Formula & Functional & Remark & Conduction band discontinuity (barrier for electrons) [eV] \\
\hline
a-ZnO$_{0.73}$N$_{0.18}$/SiGe interface & ML-r²SCAN with hybrid band edges & a learned potential made the glass; this method failed a lab check & -0.52 \\
a-Hf$_{0.7}$B$_{0.3}$O$_{1.85}$/GaN interface & ML-r²SCAN with hybrid band edges & a learned potential made the glass; this method failed a lab check & 2.38 \\
amorphous Al0.9Sn0.1N1.03 on InAlAs2 & ML-r²SCAN with hybrid band edges & a learned potential made the glass; this method failed a lab check & 0.63 \\
amorphous Hf0.8Ca0.2O1.8 on 4H-SiC & ML-r²SCAN with hybrid band edges & a learned potential made the glass; this method failed a lab check & 0.78 \\
amorphous Al0.6Ti0.4O1.7 on InP & ML-r²SCAN with hybrid band edges & a learned potential made the glass; this method failed a lab check & 1.90 \\
a-Ca$_2$Ga$_2$O$_5$/GaN interface & ML-r²SCAN with hybrid band edges & a learned potential made the glass; this method failed a lab check & 0.88 \\
amorphous Ti0.7Ta0.3O1.56N0.39 on GaN & ML-r²SCAN with hybrid band edges & a learned potential made the glass; this method failed a lab check & 0.38 \\
a-CaTiO$_3$/Ga$_2$AsP interface & ML-r²SCAN with hybrid band edges & a learned potential made the glass; this method failed a lab check & 1.05 \\
a-Tm$_2$Te$_3$/GaN interface & ML-r²SCAN with hybrid band edges & a learned potential made the glass; this method failed a lab check; 4f levels left out & 1.00 \\
a-Be$_{0.5}$Ta$_{0.5}$O$_{1.5}$N$_{0.17}$/4H-SiC interface & ML-r²SCAN with hybrid band edges & a learned potential made the glass; this method failed a lab check & 0.27 \\
amorphous Tm0.7In0.3O1.29N0.14 on GaN & ML-r²SCAN with hybrid band edges & a learned potential made the glass; this method failed a lab check; 4f levels left out & 0.03 \\
a-GeZrO$_4$/Ga$_2$AsSb interface & ML-r²SCAN with hybrid band edges & a learned potential made the glass; this method failed a lab check & 1.93 \\
amorphous Ti0.9Si0.1O2 on GaN & ML-r²SCAN with hybrid band edges & a learned potential made the glass; this method failed a lab check & 0.78 \\
a-Pr$_2$O$_3$/GaP interface & ML-r²SCAN with hybrid band edges & a learned potential made the glass; this method failed a lab check; 4f levels left out & 1.09 \\
a-Be$_{0.6}$Ge$_{0.4}$O$_{1.2}$N$_{0.13}$/GaN interface & ML-r²SCAN with hybrid band edges & a learned potential made the glass; this method failed a lab check & 1.68 \\
a-Be$_{0.6}$Nb$_{0.4}$O$_{1.6}$/4H-SiC interface & ML-r²SCAN with hybrid band edges & a learned potential made the glass; this method failed a lab check & 0.05 \\
a-Mg$_{0.7}$Ta$_{0.3}$O$_{1.45}$/4H-SiC interface & ML-r²SCAN with hybrid band edges & a learned potential made the glass; this method failed a lab check & 0.51 \\
amorphous Tb2O3 on monolayer MoTe2 & ML-r²SCAN with hybrid band edges & a learned potential made the glass; this method failed a lab check; 4f levels left out & 2.65 \\
a-Si$_{0.6}$Hf$_{0.4}$O$_2$/InSb interface & ML-r²SCAN with hybrid band edges & a learned potential made the glass; this method failed a lab check & 4.26 \\
a-HoTaO$_4$/GaN interface & ML-r²SCAN with hybrid band edges & a learned potential made the glass; this method failed a lab check; 4f levels left out & 1.60 \\
a-P$_{0.9}$N$_{0.1}$O$_{2.4}$/4H-SiC interface & ML-r²SCAN with hybrid band edges & a learned potential made the glass; this method failed a lab check & 4.62 \\
amorphous LaGaO3 on InGaAs2 & ML-r²SCAN with hybrid band edges & a learned potential made the glass; this method failed a lab check & 2.19 \\
amorphous Ta0.9Ga0.1O2.4 on monolayer WS2 & ML-r²SCAN with hybrid band edges & a learned potential made the glass; this method failed a lab check & 0.69 \\
a-Ca$_{0.7}$Be$_{0.3}$O/GaN interface & ML-r²SCAN with hybrid band edges & a learned potential made the glass; this method failed a lab check & 1.39 \\